However they are worded, all statements below give machine-learned estimates of the named method's results, not calculations or measurements. Some random noise has been added.

ML-DFT (r2SCAN) puts the best-site segregation energy for boron at an interstitial site at the interface of ZrGe on Si (001) (remark: an idealized interface) at about -4.5 eV.
ML-DFT (r2SCAN) predicts the dopant segregation energy (positive if the dopant prefers the semiconductor interior to every interface site) for carbon on the Si sublattice sitting between the Li film and the SiGe (001) surface (remark: an idealized interface) to be -0.19 eV.
The interface segregation energy (lowest-energy interface site minus semiconductor bulk site) that ML-DFT (r2SCAN) assigns to one platinum atom in an interstitial position at the interface of Si (001) with an overlayer of ZrOs (remark: an idealized interface) is -2.84 eV.
For an interface between Li and SiGe (110) containing gold at an interstitial site (remark: an idealized interface), the ML-DFT (r2SCAN) segregation energy (minimum dopant energy over interface sites minus its energy within the semiconductor) is -2.52 eV.
Entry for bismuth on the Si sublattice in the interfacial region of Ir2Si/Si (110) (remark: an idealized interface): ML-DFT (r2SCAN) interface segregation energy (lowest-energy interface site minus semiconductor bulk site) = -1.0 eV.
The short answer is that the ML-DFT (r2SCAN) solute segregation energy (energy with the dopant at its preferred interface site less that with it in the semiconductor) for substitutional nitrogen on the Si site at the Si (001) face beneath a layer of IrSn (relaxed from COD 1522618) (remark: an idealized interface) is -1.3 eV.
System: an interstitial aluminum atom at the Si (001) face beneath a layer of Tl (hcp) (remark: an idealized interface); functional: ML-DFT (r2SCAN); energy of segregation (dopant at the optimal interface site minus dopant in the semiconductor): -2.0 eV.
